* R-3m RbTmS2(10-14) on R-3m Ge4As2Te7(0001): ML-r2SCAN+rVV10 with HSE06 band edges (remark: 4f levels left out) valence band offset (RbTmS₂ relative to Ge₄As₂Te₇) -0.89 eV
* orthorhombic Ba₂ZnBi₂(010) with a monoclinic HfO₂(10-1) overlayer: ML-r2SCAN+rVV10 with HSE06 band edges valence band offset (HfO₂ relative to Ba₂ZnBi₂) -4.47 eV
* trigonal Sm₂O₂S(01-11) with a tetragonal Cu₂HgGeS₄(110) overlayer: ML-r2SCAN+rVV10 with HSE06 band edges (remark: 4f levels left out) valence band offset (Cu₂HgGeS₄ relative to Sm₂O₂S) 0.79 eV
* rhombohedral Ga₂O₃(01-12) with a tetragonal Ca₄As₂O(001) overlayer: ML-r2SCAN+rVV10 with HSE06 band edges valence band offset (Ca₄As₂O relative to Ga₂O₃) 3.36 eV